cubic Pd$_{3}$In$_{8}$Ti$_{4}$Mg$_{9}$ (space group P4$_{3}$32) / ML-r2SCAN / ħω_p: 2.0 eV
orthorhombic Pt$_{2}$TaZrNa$_{4}$O$_{10}$ (space group Pmm2) / ML-r2SCAN / ħω_p: 1.9 eV
monoclinic Se$_{2}$Zr$_{3}$Hf$_{4}$ (space group P2$_{1}$/c) / ML-r2SCAN / ħω_p: 2.1 eV
hexagonal NiMn$_{3}$Y$_{2}$ (space group P6$_{3}$/mmc) / ML-r2SCAN / ħω_p: 2.0 eV
tetragonal GaNd$_{5}$S$_{4}$ (space group I4/m) / ML-r2SCAN / ħω_p: 3.6 eV
hexagonal Gd$_{3}$Sb$_{4}$SeS (space group P$\bar{6}$m2) / ML-r2SCAN+rVV10 / ħω_p: 4.3 eV
GaZr3 (space group Imm2) / ML-r2SCAN / ħω_p: 3.3 eV
Hf2NbTl (space group P4) / ML-r2SCAN / ħω_p: 3.7 eV
orthorhombic Rh$_{10}$Ru$_{2}$La (space group Cmcm) / ML-r2SCAN / ħω_p: 3.7 eV
tetragonal Ag$_{8}$Cu$_{4}$Ca (space group I4/mmm) / ML-r2SCAN / ħω_p: 6.2 eV
TaAl5 (space group Cmmm) / ML-r2SCAN / ħω_p: 4.9 eV
tetragonal Al$_{7}$Y$_{2}$Ge (space group P4mm) / ML-r2SCAN / ħω_p: 4.8 eV
orthorhombic Ga$_{3}$Ni$_{2}$Ba (space group Cmcm) / ML-r2SCAN / r2SCAN plasma frequency: 3.0 eV
Ba3MgCo3CuSn6 (space group P-62m) / ML-r2SCAN / ħω_p: 2.1 eV
cubic Ba$_{3}$PO$_{4}$ (space group P$\bar{4}$3m) / ML-r2SCAN / ħω_p: 1.4 eV
orthorhombic PtMg$_{5}$Y (space group Cmcm) / ML-r2SCAN / ħω_p: 4.2 eV
Y2Co3Cu28Si2Ni (space group Cm) / ML-r2SCAN / r2SCAN plasma frequency: 3.1 eV
hexagonal AlZn$_{5}$ (space group P$\bar{6}$2m) / ML-r2SCAN / ħω_p: 9.0 eV
monoclinic Pt$_{2}$IrLa$_{8}$ (space group C2/m) / ML-r2SCAN / ħω_p: 2.3 eV
tetragonal CuCo$_{2}$Zr$_{3}$ (space group P4/mmm) / ML-r2SCAN / ħω_p: 3.7 eV
Pd5As3 (space group I-43m) / ML-r2SCAN / ħω_p: 3.2 eV
Y5Ag2In4 (space group Pbam) / ML-r2SCAN / ħω_p: 2.7 eV
monoclinic GaCu$_{3}$Zr (space group P2$_{1}$/m) / ML-r2SCAN / ħω_p: 3.6 eV
orthorhombic Cu$_{2}$Ca$_{3}$Si$_{4}$ (space group Pnma) / ML-r2SCAN / ħω_p: 2.8 eV